Calculated results with some random noise added

At the approximate HSE06 hybrid DFT level, a N dopant on an O site adjacent to a Mg dopant on a Sc site in bixbyite scandium oxide (remark: Mg_Sc–N_O(+4) can rearrange into a lower defect; the host may rearrange around Mg_Sc–N_O(+4)) shows a complex binding energy (positive = bound) for Mg_{Sc}[0] + N_{O}[4+] ⇌ (Mg_{Sc}-N_{O})[4+] of 1.52 eV.

According to approximate HSE06 hybrid DFT, an Y dopant on a Zr site adjacent to a Ti dopant on a Zr site in monoclinic zirconia has a complex binding energy (positive = bound) for Fermi energy at the conduction band edge of 0.06 eV.

At the approximate HSE06 hybrid DFT level, a Sr dopant on a Hf site adjacent to a N dopant on an O site in monoclinic hafnium oxide (space group P21/c) shows a complex binding energy (positive = bound) for N_{O}[4+] + Sr_{Hf}[2-] ⇌ (N_{O}-Sr_{Hf})[2+] of 3.26 eV.

According to approximate HSE06 hybrid DFT, a La dopant on a Hf site adjacent to a La dopant on a Hf site in zircon-type hafnium silicate has a complex binding energy (positive = bound) for La_{Hf}[0] + La_{Hf}[0] ⇌ (La_{Hf}-La_{Hf})[0] of 0.19 eV.